Approximate values from a learned model for real and hypothetical materials.

When orthorhombic Au₆Zn₃MgCa₂ [C222] is calculated with ML-r2SCAN, the interband ε2 (5 eV) is 4.91.